# Estimates from a network trained on simulations

[ML-r2SCAN meta-GGA] V₃IrGe₃ in P3̄m1: phonon-limited resistivity at 300 K = 108 μΩ cm
[ML-r2SCAN meta-GGA] SrIrIn in C2/m: plasma frequency = 3.29 eV
[ML-r2SCAN+rVV10] amorphous Ti36Zr34Bi30 oxide (remark: a learned potential made the glass): formation energy = -2.92 eV/atom
[ML-r2SCAN, quasi-harmonic to first order] Zr₃SN₄ in R3̄m: mean linear thermal expansion at 300 K by r2SCAN = 7.8 10⁻⁶/K
[ML-r2SCAN+rVV10] Cu₂ZnTiS₄ in I4̄, (112) facet: surface energy = 0.76 J/m²
[ML-HSE06 + spin-orbit coupling] InP/AlAs0.9375P0.0625 on In0.0625Al0.9375As(001) (remark: this method failed a lab check): electron barrier from the first layer into the second = 0.30 eV
[ML-r2SCAN+rVV10] La₄LuPb₃Ge in C2/m: estimated band gap = 0.00 eV
[ML-r2SCAN with HSE06 band edges] MoNi₄/InP(001) (remark: this method failed a lab check): electron barrier = 0.38 eV